Q: What does ML-DFT (r2SCAN) give for Ag₃LaNa₂ in P4/mmm, No. 123?
A: The ωp is 4.42 eV.

Q: What does ML-DFT (r2SCAN) give for Pt₅Cd₃Zn₂₁Mn₃₅Zr₁₄ in P3m1, No. 156?
A: The estimated energy band gap is 0.00 eV.

Task: estimate the ML-DFT (r2SCAN) result for AuMg₆Ge₂ in P6̄2m, No. 189.
Answer: ωp 4.62 eV

Q: What does an ML model of a dielectric-dependent hybrid + SOC give for the BiGaO₃/SrSn₀.₅Ti₀.₅O₃ interface, (001) orientation, at the in-plane lattice constant of BaTiO₃ (remark: this method failed a lab check)?
A: The CBO (SrSn₀.₅Ti₀.₅O₃ − BiGaO₃) is 0.97 eV.

Task: estimate the ML-DFT (r2SCAN) result for a (010) slab of Ga₂MnSi₃ in Cmmm, No. 65.
Answer: surface energy per unit area 0.92 J m-2

Q: What does ML-hybrid DFT (HSE06) give for CuK₂Br₄ in P4/mmm, No. 123?
A: The estimated energy band gap is 2.22 eV.

Task: estimate the ML-DFT (r2SCAN) result for Y₅CaN₆ in Cmm2, No. 35.
Answer: bulk modulus B0 149 GPa

Q: What does ML-DD-RSH-CAM give for nitrogen substituting for oxygen in HfPdCa₂O₆ in P2₁/c, No. 14 (remark: further charges may be stable)?
A: The acceptor ionization energy (−/0) is 2.81 eV.

Q: What does ML-r2SCAN+rVV10 with HSE06 band edges give for the cubic LaN(100)/cubic Cs₂SnCl₆(110) heterojunction?
A: The VBO (LaN − Cs₂SnCl₆) is 3.21 eV.

Q: What does ML-DFT (r2SCAN) give for Al₃MgSiN₅ in P2₁, No. 4?
A: The electronic contribution to the dielectric constant is 4.20.

Task: estimate the ML-r2SCAN+rVV10 result for CaK₂Cl₆ in C2/m, No. 12 (at 300 K).
Answer: lattice thermal conductivity κ_pure of isotopically pure material 0.64 W m⁻¹ K⁻¹

Q: What does ML-r2SCAN+rVV10 give for amorphous Ge29Si56Te15 (remark: a learned potential made the glass)?
A: The Young's modulus is 75 GPa.

Q: What does ML-DFT (r2SCAN) give for a-As₂₁Te₉Se₄₂S₂₈ (remark: a learned potential made the glass)?
A: The static dielectric constant is 10.5.

Q: What does ML-DD-r2SCANH with spin-orbit coupling give for In₄MgP₄Te in Imm2, No. 44?
A: The estimated energy band gap is 1.51 eV.

Task: estimate the ML-DFT (r2SCAN) result for a (110) slab of ZnPt in C2/m, No. 12.
Answer: electron work function 4.74 eV

Q: What does ML-r2SCAN+rVV10 give for cubic LaH₂(111) covered by cubic SrO(100), fit 2 (remark: this method failed a lab check)?
A: The interfacial work of separation is 0.73 J m-2.